These calculated values have been blurred a little, so none is exact

With approximate HSE06, we obtain for the P interstitial carrying total charge +5 in SnO2 (P42/mnm) (rutile) (remark: r2SCAN's barrier changed by +0.60 eV from the smaller supercell to the larger, so it may not be converged in the cell's size) a long-range migration barrier (along [0 0 1]) of 0.96 eV.
With approximate r2SCAN, we obtain for the S_O-V_O pair with charge +2 in polar orthorhombic HfO2 a diffusion barrier (along [0 0 1]) of 1.32 eV.
Calculations on the +2 state of mobile interstitial Hf in GeO2 (α-quartz) with approximate r2SCAN (remark: The program warned of excitonic_instability at the lowest form or on the highest hop, so an electronic state may not be the lowest; At the highest saddle the closed shell isn't the lowest electronic state) yield a migration enthalpy (along [0 0 1]) of 2.96 eV.
With approximate r2SCAN, we obtain for Ga migration by the interstitial mechanism in MoS2 (P63/mmc) (bulk 2H, charge +1) (remark: r2SCAN's barrier changed by -0.12 eV from the smaller supercell to the larger, so it may not be converged in the cell's size) a rate-limiting migration barrier (within the (0 0 1) plane) of 1.63 eV.
With approximate HSE06, we obtain for In migration by the interstitial mechanism in SrTiO3 (I4/mcm) (tetragonal, charge +3) a diffusion barrier (in all three dimensions) of 0.59 eV.
With approximate r2SCAN, we obtain for diffusing Zr interstitials, q = +2 in BN (hexagonal, unpaired electrons: 2) a migration energy (within the (0 0 1) plane) of 0.39 eV.
Calculations on the +3 state of Cr_i in zircon, ZrSiO4 (unpaired electrons: 3) with approximate r2SCAN yield a long-range migration barrier (along [0 0 1]) of 1.4 eV.
Calculations on Zr on the Al site paired with a Al vacancy [-2] in Al2O3 (θ-phase) with approximate HSE06 yield a hopping barrier for long-range diffusion (along [0 1 0]) of 2.74 eV.